Q: What does ML-r²SCAN give for a neutral N vacancy in MnTi₂N₃ (P3̄m1) (N-rich conditions)?
A: The defect formation energy is 1.18 eV.

Task: estimate the ML-r²SCAN result for Al with Au in solid solution (400 K).
Answer: grain-boundary segregation free energy ΔG_seg -0.47 eV

Q: What does ML-r²SCAN with hybrid band edges give for the amorphous Hf₀.₅Lu₀.₅O₁.₂₇N₀.₃₂/ML MoS₂ insulator-semiconductor interface (remark: a learned potential made the glass; this method failed a lab check)?
A: The conduction band offset E_c(Hf₀.₅Lu₀.₅O₁.₂₇N₀.₃₂) − E_c(MoS₂) is 2.68 eV.

Q: What does ML-HSE give for amorphous silicon magnesium oxynitride (Si₀.₆₂Mg₀.₃₈O₁.₄₁₁N₀.₁₄) (remark: a learned potential made the glass)?
A: The predicted E_g including tail states is 4.75 eV.

Q: What does ML-r²SCAN+rVV10 give for the (100) surface plane of calcium metaphosphate (CaP₂O₆) (P2₁/c)?
A: The ionization potential is 8.09 eV.

Q: What does ML-r²SCAN+rVV10 give for Zr₃Al₄S₁₀ (P1̄)?
A: The predicted band-gap energy is 0.00 eV.

Q: What does ML-r²SCAN+rVV10 give for a Sr(111)/SnO₂(110) stack (remark: this method failed a lab check)?
A: The work of separation is 2.76 J m-2.

Task: estimate the ML-r²SCAN result for La7Ir3 (P63mc).
Answer: shear modulus G 14.9 GPa

Task: estimate the ML-r²SCAN+rVV10 with HSE06 band edges result for a BaTe(100)/MgCO₃(101̄4) junction.
Answer: valence band offset E_v(BaTe) − E_v(MgCO₃) 3.86 eV

Task: estimate the ML-r²SCAN result for Li/Y site exchange in YLiO₄ (P2/c) (charge: 0).
Answer: swap energy ΔE_swap for two nearby atoms 1.71 eV

Task: estimate the ML-r²SCAN result for a dilute Ru solute in Pt (Fm-3m).
Answer: solution energy E_sol (elemental solute reference) -0.08 eV

Task: estimate the ML model of a dielectric-dependent hybrid + spin-orbit coupling result for the BaₓSr₁₋ₓTiO₃ (x = 0.5)/BaTiO₃ heterojunction on KNbO₃(001) (remark: this method failed a lab check).
Answer: conduction band offset E_c(BaTiO₃) − E_c(Ba₀.₅Sr₀.₅TiO₃) -0.05 eV